Within ML-r²SCAN, Li2SrSnO4 (R3m) is found to have a largest squared thickness coupling factor of 7.2 %.

MgAsSe (P3m1, no. 156) was studied in ML-r²SCAN+rVV10 and r²SCAN, where its largest squared thickness coupling factor equals 1.0 %.

Within ML-r²SCAN, MgZnSiAg₄CS₈ (P4̄3m, no. 215) is found to have a largest squared thickness coupling factor of 1.0 %.

ordered Mg₀.₅Cd₀.₅S (Pmc2₁, no. 26) was studied in ML-r²SCAN, where its largest squared thickness coupling factor equals 3.2 %.